Output of a DFT surrogate for materials that may not exist (not first-principles results).

ML-DFT-HSE06 gives the (102) surface of tetragonal K3Ta3Br2Cl4F12 in #132 (from the bulk band edges) an ionization potential of 8.0 eV. ML-DFT-r2SCAN predicts that the neutral Pt vacancy in orthorhombic LiPt2 in #63 (Pt-rich conditions) has a formation energy of 1.4 eV. ML-DFT-r2SCAN gives Ga-doped Ag at 550 K a free energy of segregation to grain boundaries of -0.2 eV. ML-r2SCAN+rVV10 with HSE06 band edges predicts that a F dopant on a S site in rhombohedral zirconium(IV) sulfide in #166 (remark: further charges may be stable) has a transition level above valence band (+1/0) of 1.6 eV. ML-DFT-r2SCAN gives a-YSiLaON (23.1 at.% Y, 11.1 at.% Si, 7 at.% La, 41.8 at.% O and 17.1 at.% N) (remark: a learned potential made the glass) an estimated gap with tail states of 3.1 eV. an ML model of the study of adsorption in HSE06 (starting from r2SCAN's structures) gives the (221) surface of RbGaSnTe4 in P4/nbm an adsorption energy of H by HSE06 of 0.6 eV. ML-DD-RSH-CAM with spin-orbit coupling gives monoclinic Cs4K2CeSe2S3 in #12 an estimated band gap of 3.1 eV. an ML model of the study of a defect (r2SCAN, against HSE06's band edges) predicts that interstitial Ag in rhombohedral BiAlO3 in #161 (remark: further charges may be stable) has a defect's formation energy in mid-gap, under the growth that favours it of 5.6 eV. ML-DFT-r2SCAN gives orthorhombic LiLa4CuO8 in #65 an electronic permittivity of 5.3. ML-DFT-r2SCAN gives amorphous silicon titanium oxide (Si0.5Ti0.5O2) (remark: a learned potential made the glass) a static dielectric constant of 9. ML-HSE06 on a learned potential's paths predicts that Ni vacancy (V_{Ni}) diffusion in orthorhombic nickel tantalate in #55 (ion charge: 2, path: the easiest) has a migration barrier of 2.2 eV. ML-HSE06 + spin-orbit coupling gives In0.875Ga0.125As0.375P0.625/InAs0.1875P0.8125 on InP(001) (remark: this method failed a lab check) a hole barrier from the first layer into the second of 0.1 eV. ML-r2SCAN+rVV10 predicts that bilayer SnSe2S6 (remark: this method failed a lab check) has a work of separation of 0.26 J/m². ML-DFT-HSE06 gives monoclinic Mg10SiSnO8(BO3)4 in #12 an estimated band gap of 6.0 eV. ML-r2SCAN+rVV10 predicts that hexagonal Ta3Sb4 in #176 has an estimated band gap of 0.0 eV. ML-r2SCAN+rVV10 gives double-layer TaNi2Te2 (remark: this method failed a lab check) a work of separation of 0.37 J/m². ML-r2SCAN+rVV10 predicts that amorphous Ta64Si21Al15 oxide (remark: a learned potential made the glass) has a density of 5.9 g/cm³. ML-DFT-r2SCAN gives amorphous HfO2 with a Ba3Ir metal gate, interfacial oxygen 4.5 nm⁻² (remark: a learned potential made the glass; this method failed a lab check) an effective work function of 3.3 eV. an ML model of a dielectric-dependent hybrid + spin-orbit coupling predicts that BiAl0.75Sc0.25O3/PbSn0.25Ti0.75O3 grown on CaTiO3(001) (remark: this method failed a lab check) has a hole barrier from the first layer into the second of -0.3 eV. ML-DFT-r2SCAN predicts that HfNiTe6Mo4Rh3 in C2/m has a bulk modulus of 58 GPa. ML-r2SCAN+rVV10 with HSE06 band edges predicts that a N dopant on a Te site in trigonal InGeTe3 in #162 (Δμ at the growth limit of lowest defect ΔHf) (remark: further charges may be stable) has a formation energy with Fermi level in mid gap of 3.3 eV. ML-r2SCAN+rVV10 predicts that rhombohedral Zn2O in #166 (remark: without LO-TO splitting) has a highest zone-center phonon of 484 cm-1. ML-DFT-r2SCAN predicts that P in Al at 550 K has a free energy of segregation to grain boundaries of -0.6 eV. ML-DFT-r2SCAN gives monoclinic ordered Ge0.5Si0.5As in #8 an electron effective mass of 0.4 m_e. ML-DFT-r2SCAN predicts that tetragonal ScAg4 in #139 has a formation energy of -0.1 eV/atom. ML-r2SCAN+rVV10 with HSE06 band edges gives cubic C (100) deposited on orthorhombic GeS (100) a valence offset (film less substrate) of -0.3 eV. ML-r2SCAN+rVV10 gives a-Ge-Se (32 at.% Se, balance Ge) (remark: a learned potential made the glass) a Young's modulus of 51 GPa. ML-r2SCAN+U gives triclinic At2MoO6 in #1 a bulk modulus of 40 GPa. ML-DFT-r2SCAN gives tetragonal Zn3CoFe8O16 in #115 an estimated band gap of 0.7 eV. ML-HSE06 + spin-orbit coupling predicts that In0.5Ga0.5As0.8125P0.1875/In0.125Al0.125Ga0.75As0.8125Sb0.1875 on In0.75Al0.25As(001) (remark: this method failed a lab check) has an electron barrier from the first layer into the second of 0.2 eV. ML-HSE06 + spin-orbit coupling gives GaAsP (P content 93.75%)/AlAs grown on GaAs(001) (remark: this method failed a lab check) an electron barrier from the first layer into the second of 0.0 eV. ML-r2SCAN+rVV10 gives monoclinic Zr2O3(CO3) in #14 an electron effective mass of 2.1 m_e.